# ML estimates for real and hypothetical materials (not calculations)

[ML-r2SCAN+rVV10] YNiS₃ (C2/m, monoclinic), temperature: 300 K: lattice thermal conductivity κ_pure of isotopically pure material = 4.5 W m-1 K-1
[ML-r2SCAN+U] YHfZr₄GeNbO₁₆ (P4̄2m, tetragonal): predicted bandgap energy = 4.01 eV
[ML-r2SCAN+rVV10] amorphous Al53Si28Lu19 oxide (remark: a learned potential made the glass): mass density (ρ) = 4.15 g cm⁻³
[ML-r2SCAN+rVV10] amorphous Sb24W8Te60Se8 (remark: a learned potential made the glass): per-atom formation energy = -0.02 eV atom⁻¹
[ML-DFT (r2SCAN)] SmBO₃ (C2/c, monoclinic) (remark: without LO-TO splitting): maximum zone-center phonon frequency (no LO-TO splitting) = 1189 cm-1
[ML-DFT (r2SCAN)] Ca₂AsN₃ (Cmc2₁, orthorhombic): static εr = 12.1
[ML-r2SCAN+rVV10] amorphous (Ga₂O₃)₀.₉₂₃(SiO₂)₀.₀₇₇ (remark: a learned potential made the glass): modulus of elasticity in tension = 114 GPa
[ML-r2SCAN+rVV10 with HSE06 band edges] Ce (111)/La₂SiO₅ (100): n-type barrier height = 1.52 eV
[ML-r2SCAN with HSE06 band edges] TiB–AlN (0001̄) interface (remark: this method failed a lab check): n-type barrier height = 1.01 eV
[an ML model of a dielectric-dependent hybrid + SOC] β-Ga₂O₃/β-AlIn₀.₂₅Ga₀.₇₅O₃ interface, pseudomorphic on β-Al₁.₂₅Ga₀.₇₅O₃(010) (remark: this method failed a lab check): band offset VBM(first layer) − VBM(second layer) = 0.05 eV
[ML-DFT (r2SCAN)] (210) Ni₂Rh₂O₅ surface (Pnma, orthorhombic): VBM depth below vacuum = 4.88 eV
[ML-r2SCAN+rVV10] amorphous Ti63Nb26La11 oxide (remark: a learned potential made the glass): per-atom formation energy = -3.25 eV atom⁻¹